Estimates, from a fitted model

Columns: ML-estimated thermal expansion coefficient α [10⁻⁶/K]; ML-estimated volume modulus [GPa]; ML-estimated formation energy [eV per atom]; ML-estimated mean atomic volume [Å³]; ML-estimated Debye temperature [K]
KSrBr3 34.1 18.3 -2.3 35.3 160
Zr3GeC2 (P6_3/mmc) 7.5 177 -1.0 15.05 560
RbSr2IO6 16.9 81 -2.0 15.78 340
Eu0.95Ca0.05 32.4 12.1 -0.07 47.1 119
Mg2.99Y0.01Sb1.5Pd0.5 17.0 51 -0.50 23.2 270
Fe2Se0.0954N0.5406C0.204 14.7 178 -0.06 10.45 426
ZnGa4GeTeS10 9.5 37.7 -0.76 22.9 278
Ca2DyTaO6 9.0 150 -3.5 13.13 464
LuYO3 8.1 158 -3.9 13.97 437
Te2CrAg 11.4 45.6 -0.32 25.0 143
HoO13 24.4 17.9 -0.48 14.81 246
SnAl2Si2O8 3.0 71 -3.0 13.83 458
strontium hexafluorosilicate (SrSiF6) 20.8 52 -3.8 12.12 368
Li0.15Ti0.85B1.99 8.3 221 -0.9 8.66 1104
La3AlO6 (P-1) 9.4 124 -3.7 15.46 396
LiZnGa3Sb4 11.1 48.9 -0.25 25.8 255
Rh2MoPd 8.4 262 -0.17 14.17 420
PrB2As2 9.5 99 -0.65 16.55 382
Ti0.92Si0.08ZrF6.5 2.8 52 -3.7 16.51 363
BaTa2N4 7.6 142 -1.3 14.57 351
Sc2Co3Se3O11 11.6 76 -1.8 13.20 384
Ti6Ge2Te 11.5 121 -0.64 17.05 360
RbCsF2 31.2 27.0 -2.9 24.4 197
TiSe0.72S0.24 12.7 112 -1.3 16.82 413